Machine-learning estimates, not calculations

- Na2Te(110) grown on ScAlO3(001): ML-predicted r²SCAN+rVV10 work of separation (WoS) 0.9 J/m²